compound, space group, functional, result
PdAu4Al, Amm2, ML-DFT (r2SCAN), wavelength of the dip in R(λ) 444 nm
CrNiAs2, P-3m1, ML-DFT (r2SCAN), "ωp,min 3.29 eV"